At the ML-r²SCAN, quasi-harmonic to first order level, aluminum titanate in Cmcm shows a mean linear thermal expansion coefficient at 300 K from r2SCAN of 6.9 10⁻⁶/K.
At the ML-r²SCAN, quasi-harmonic to first order level, TiSi8N12 in P2_1/m shows a mean linear thermal expansion coefficient at 300 K from r2SCAN of 1.5 10⁻⁶/K.
At the ML-r²SCAN, quasi-harmonic to first order level, CaNi6Sn4 in P-6m2 shows a mean linear thermal expansion coefficient at 300 K from r2SCAN of 14.1 10⁻⁶/K.
According to ML-r²SCAN, quasi-harmonic to first order, Y2RuGa4Ge2 in Pbcm has a mean linear thermal expansion coefficient at 300 K from r2SCAN of 12.4 10⁻⁶/K.
According to ML-r²SCAN, quasi-harmonic to first order, NaBa3Y3Si6O20 in Ama2 has a mean linear thermal expansion coefficient at 300 K from r2SCAN of 6.9 10⁻⁶/K.
At the ML-DFT-r2SCAN level, Hf9In3C2 in P-3m1 shows an average linear thermal expansion coefficient at 300 K of 7.4 10⁻⁶/K.
According to ML-r²SCAN+rVV10, quasi-harmonic to first order, Cu2CoSiTe4 in I-42m has a mean linear thermal expansion coefficient at 300 K from r2SCAN of 8.5 10⁻⁶/K.
According to ML-DFT-r2SCAN, Ca2B8O15 in P-1 has an average linear thermal expansion coefficient at 300 K of 5.2 10⁻⁶/K.
According to ML-DFT-r2SCAN, Y4Ni6Ge6C in P-31m has an average linear thermal expansion coefficient at 300 K of 11.4 10⁻⁶/K.
According to ML-r²SCAN, quasi-harmonic to first order, Sr4Au3Si20 in Pm-3n has a mean linear thermal expansion coefficient at 300 K from r2SCAN of 8.5 10⁻⁶/K.
According to ML-r²SCAN, quasi-harmonic to first order, magnesium pyrophosphate in Fd-3m has a mean linear thermal expansion coefficient at 300 K from r2SCAN of 8.6 10⁻⁶/K.
At the ML-r²SCAN, quasi-harmonic to first order level, Ta3Al2N in P4_132 shows a mean linear thermal expansion coefficient at 300 K from r2SCAN of 6.5 10⁻⁶/K.